Machine-learning estimates, not calculations

| crystal | system | functional | migration barrier [eV] |
|---|---|---|---|
| monoclinic HfO2 | interstitial Sc (Sc(i)) diffusion, q = +3 | ML-estimated HSE06 | 2.5 |